Estimates, from a fitted model

# ML-estimated effective electron mass [m_e]; ML-estimated modulus of compression [GPa]
Nb3N5: 0.65 287
LaZnGaO4: 0.391 134
Zn0.9Sn0.1Se: 0.197 57
AlN0.64Sb0.36: 0.290 116
TbTeBr: 0.78 25.5
CMo2Br8: 3.28 13.6
Cd1.15In1.7Sn0.1125Ge0.0375O4: 0.222 156
Cd1.45In0.33Y0.77Sn0.45O4 (Fd-3m): 0.300 146